Surrogate-model predictions

Formula & Case & Method & Remark & Charge-state transition level (2+/0) referenced to the VBM [eV] \\
\hline
ceria (CeO$_2$) & Sn–vacancy complex ($\mathrm{Sn_{Ce}}$–$\mathrm{V_{O}}$) & ML-predicted HSE06 & shallow levels aren't counted & 2.68 \\